Surrogate-model predictions

| formula | method | remark | result |
|---|---|---|---|
| orthorhombic perovskite-structured lanthanum scandate (100) with a nickel (111) overlayer | ML-r2SCAN+rVV10 | this method failed a lab check: a work of adhesion's change between two substrates | separation work 1.57 J/m^2 |
| yttrium phosphide (100)/tellurium dioxide (100) stack | ML-r2SCAN+rVV10 | this method failed a lab check: work of separation | ideal work of separation (W_sep) 0.9 J/m^2 |
| P63/mmc Ho(10-10) on Pm-3m MgAu(110) | ML-r2SCAN+rVV10 | - | ideal work of separation (W_sep) 2.31 J/m^2 |
| NiAl(110) on CaSnO3(001) (orthorhombic perovskite structure) | ML-r2SCAN+rVV10 | this method failed a lab check: a work of adhesion's change between two substrates | separation work 2.01 J/m^2 |
| P63/mmc Pt2Si3(10-10) on Ibam SiSe2(110) | ML-r2SCAN+rVV10 | this method failed a lab check: work of separation | ideal work of separation (W_sep) 0.3 J/m^2 |
| ZrPtGe (001)/FeCo (110) stack | ML-r2SCAN+rVV10 | - | ideal work of separation (W_sep) 3.63 J/m^2 |
| TiRe (110)/silicon carbide (110) [F4̄3m] stack | ML-r2SCAN+rVV10 | this method failed a lab check: work of separation | ideal work of separation (W_sep) 5.7 J/m^2 |
| molybdenum (100)/ScPd₃ (110) stack | ML-r2SCAN+rVV10 | - | ideal work of separation (W_sep) 4.05 J/m^2 |
| tantalum disilicide (0001)/Zr₅Ge₃ (0001) stack | ML-r2SCAN+rVV10 | - | ideal work of separation (W_sep) 3.61 J/m^2 |
| Pm-3m ZrRu(110) on P63/mmc SrAgP(10-10) | ML-r2SCAN+rVV10 | this method failed a lab check: work of separation | ideal work of separation (W_sep) 1.6 J/m^2 |
| ScPd₃ (111)/indium (110) stack | ML-r2SCAN+rVV10 | - | ideal work of separation (W_sep) 2.45 J/m^2 |
| Fm-3m Pt(111) on Pm-3m Ti3AlC(111) | ML-r2SCAN+rVV10 | - | ideal work of separation (W_sep) 6.02 J/m^2 |
| CrB-structured vanadium monoboride (101) with a lead (001) overlayer | ML-r2SCAN+rVV10 | this method has passed no lab check, and failed one on pairs that react | separation work 1.69 J/m^2 |
| Ta(110) on Sc-ended ScB2(0001) (aluminium diboride structure) | ML-r2SCAN+rVV10 | this method has passed no lab check, and failed one on pairs that react | separation work 3.59 J/m^2 |
| La(001) on Ga2O3(11−20) (corundum structure) | ML-r2SCAN+rVV10 | this method failed a lab check: a work of adhesion's change between two substrates | separation work 3.05 J/m^2 |
| InGaAs₂ (100) [zincblende (110)]/BST50 (110) [perovskite (100)] stack | ML-r2SCAN+rVV10 | - | ideal work of separation (W_sep) 0.69 J/m^2 |